A fitted model's guesses for real and hypothetical materials (not calculations)

[ML-r2SCAN meta-GGA] LaF3 in P-3c1, (0001) surface: surface energy = 0.59 J/m2
[ML-r2SCAN meta-GGA] tetragonal LaCu₂Si₂ in I4/mmm, tetragonal, (1 1 4) face: surface energy = 1.42 J/m2